Estimates for ideal, clean interfaces

| Formula | Theory | Interfacial work of separation [J m-2] |
|---|---|---|
| Pnma TiB(001)/I41/amd WB(001) stack | ML-predicted r2SCAN+rVV10 | 5.37 |
| P6/mmm TiB2(0001)/Fm-3m Ir(111) stack | ML-predicted r2SCAN+rVV10 | 6.64 |